## Rb₂Zr₃OF₁₂ [#166]
ML-r²SCAN shifted to the HSE06 gap results
ideal solar cell efficiency for a 0.5 μm thick absorber with direct absorption only: 0.0 %

## Ca₂InAlN [#123]
ML-DFT (r2SCAN) results
R at λ = 633 nm: 53.8 %

## AlGePd₄Pb₂ [#139]
ML-DFT (r2SCAN) results
elastic tensor component C11: 132 GPa

## SnGe8S12 [P312]
ML-r²SCAN shifted to the HSE06 gap results
photon energy at which the direct absorption coefficient reaches 1 μm⁻¹: 2.22 eV